Estimates, from a fitted model

# ML-estimated photoelectric work function [eV]; ML-estimated formation enthalpy [eV/atom]; ML-estimated incompressibility [GPa]
Lu₀.₀₈Yb₀.₉₂B₆: 3.63 -0.46 155
Tl₀.₃In₀.₇: 3.92 -0.04 37.1
SmSeCl: 4.76 -2.36 56
La₀.₁₈Ca₀.₈₂B₆: 2.68 -0.44 165
CCl3GeH5N2: 5.18 -0.50 11.1
CuBiSe₂ (Pnma, no. 62): 5.16 -0.30 48.0
As₂Os₀.₂₅Al₀.₇₅: 4.92 -0.38 103
Fe5Si2.75Sn0.25: 4.62 -0.30 182
CH6OInBr3: 4.79 -0.57 9.6
La₁.₇₅Sc₀.₂₅C₂.₉₃₁: 2.52 -0.37 96
Sr₀.₅₅Al₁.₄₅N₂ (P6₃mc, no. 186): 4.01 -1.47 151
BiRu2SeBr7: 5.27 -0.58 20.9
ZnCuSeF (P4/nmm, no. 129): 5.46 -1.21 71
As0.92P0.08: 4.73 0.01 36.9
EuNaPS4 (Ama2): 4.61 -1.31 29.0
LaB₅.₅₆₇Al₀.₂₉₃ (Pm3̄m, no. 221): 2.83 -0.54 171